Estimates for ideal, clean interfaces

According to ML-predicted r2SCAN+rVV10, Pnma BaCl2(001) on P6322 BaAl2O4(0001) has an ideal work of separation of 1.1 J/m^2.

According to ML-predicted r2SCAN+rVV10, Sn(110) on top of VFeSb(100) (remark: this method failed a lab check: work of separation) has an ideal work of separation of 2.2 J/m^2.